Machine-learning estimates, not calculations

| Formula | Symmetry | System | Functional | Remark | Result |
|---|---|---|---|---|---|
| ZnGaInO₄ | P2/m | V_Zn–Na_Ga pair, long-range-ordered alloy | ML-predicted hybrid DFT (HSE06) | shallow levels aren't counted | transition level above valence band (-3/-4) 2.22 eV |
| monoclinic HfO₂ | - | Crᵢ–F_O pair | estimated hybrid DFT (HSE06) | shallow levels aren't counted | transition level above valence band (+4/+3) 1.94 eV |
| 2H-WS₂ | P6₃/mmc | Nb_W–Mg_W pair | surrogate hybrid DFT (HSE06) | - | binding energy (positive if they attract) (Mg_W(0) + Nb_W(-1) → Mg_W–Nb_W(-1)) 0.28 eV |
| BN | F4̄3m | V_N–Ba_B pair | ML-hybrid DFT (HSE06) | shallow levels aren't counted | transition level above valence band (+1/0) 2.05 eV |
| theta-Al₂O₃ | - | V_Al–Li_Al pair | ML-estimated hybrid DFT (HSE06) | - | binding energy (positive if they attract) (Li_Al(0) + v_Al(+1) → Li_Al–v_Al(+1)) 0.98 eV |
| 4H-SiC | P6₃mc | Feᵢ–Ag_C pair | estimated hybrid DFT (HSE06) | - | binding energy (positive if they attract) (Ag_C(-2) + Fe_i(0) → Ag_C–Fe_i(-2)) 1.74 eV |
| wurtzite AlN | P6₃mc | Zr_Al–Mo_Al pair | ML-hybrid DFT (HSE06) | shallow levels aren't counted | transition level above valence band (0/-1) 4.56 eV |
| β-Si₃N₄ | P6₃/m | Mnᵢ–Ag_Si pair | ML-predicted hybrid DFT (HSE06) | shallow levels aren't counted | transition level above valence band (+2/+1) 0.68 eV |
| tetragonal SrTiO3 | I4/mcm | Ca on Sr's site next to K on Ti's site | estimated hybrid DFT (HSE06) | - | binding energy (positive if they attract) (between neutral defects) 0.29 eV |
| monoclinic ZrO₂ | P2₁/c | Liᵢ–Kᵢ pair | estimated hybrid DFT (HSE06) | - | binding energy (positive if they attract) (K_i(+1) + Li_i(-1) → K_i–Li_i(0)) 0.56 eV |
| wurtzite GaN | - | F_N–C_Ga pair | surrogate hybrid DFT (HSE06) | - | binding energy (positive if they attract) (between neutral defects) 2.12 eV |
| quartz (SiO₂) | P3₂21 | Nᵢ–Na_Si pair | surrogate hybrid DFT (HSE06) | shallow levels aren't counted | transition level above valence band (+1/0) 1.82 eV |
| ordered zinc-blende In₀.₅Ga₀.₅As | - | interstitial tungsten diffusion, 2+ charge state | ML-predicted DFT (r2SCAN) | - | migration barrier 0.95 eV |
| diamond cubic Si | Fd-3m | La on Si's site next to interstitial Na | ML-estimated hybrid DFT (HSE06) | - | binding energy (positive if they attract) (between neutral defects) 1.22 eV |
| zinc-blende GaAs | F-43m | As on Ga's site next to Ca on Ga's site | ML-predicted hybrid DFT (HSE06) | shallow levels aren't counted | transition level above valence band (+1/0) 0.79 eV |
| TiO2 | I41/amd | Ni migration by the interstitial mechanism, anatase, charge +3 | surrogate DFT (r2SCAN) | - | migration barrier 0.86 eV |
| beta-Ga2O3 | C2/m | As on Ga's site next to Mn on Ga's site | ML-hybrid DFT (HSE06) | shallow levels aren't counted | transition level above valence band (+3/+2) 1.01 eV |
| cubic Sc2O3 | Ia-3 | Cl on O's site next to interstitial F | ML-hybrid DFT (HSE06) | shallow levels aren't counted | transition level below conduction band (+2/0) 4.52 eV |